Within ML-r2SCAN with HSE06 band edges, nitrogen replacing oxygen in monoclinic K₆Si₂O₇ in P2₁/c (in the growth limit that most favours this defect) (remark: further charges may be stable) is found to have a formation energy with Fermi level at valence band top (charge -1) of 4.26 eV.
Cr on Ti's site in Cs2TiO3 in Cmcm (in the growth that favours it most) was studied in ML-r2SCAN with HSE06 band edges (remark: further charges may be stable), where its formation energy with Fermi level at valence band top (charge -1) equals 4.02 eV.
S on As's site in Al4SbAs3 in P-43m (in the growth that favours it most) was studied in ML-r2SCAN+rVV10 with HSE06 band edges (remark: further charges may be stable), where its formation energy with Fermi level at valence band top (charge -1) equals 3.30 eV.
Within ML-r2SCAN with HSE06 band edges, interstitial H in Si3N4 in P31c (in the growth that favours it most) (remark: further charges may be stable) is found to have a formation energy with Fermi level at valence band top (charge -1) of 5.90 eV.
A vacancy on the zinc sublattice in monoclinic HgZn₂Se₃ in Cc (in the growth limit that most favours this defect) was studied in ML-r2SCAN+rVV10 with HSE06 band edges (remark: further charges may be stable), where its formation energy with Fermi level at valence band top (charge -1) equals 2.06 eV.
Within ML-r2SCAN with HSE06 band edges, nitrogen replacing oxygen in monoclinic scandium pyrosilicate (Sc₂Si₂O₇) in C2/m (in the growth limit that most favours this defect) (remark: further charges may be stable) is found to have a formation energy with Fermi level at valence band top (charge -1) of 5.16 eV.
Co on Mg's site in Ba2MgAs2 in Cmc21 (in the growth that favours it most) was studied in ML-r2SCAN+rVV10 with HSE06 band edges (remark: further charges may be stable), where its formation energy with Fermi level at valence band top (charge -1) equals 2.11 eV.
A hydrogen interstitial in tetragonal SnZnCuCsSe₄ in I4̄ (in the growth limit that most favours this defect) was studied in ML-r2SCAN+rVV10 with HSE06 band edges (remark: further charges may be stable), where its formation energy with Fermi level at valence band top (charge -1) equals 2.97 eV.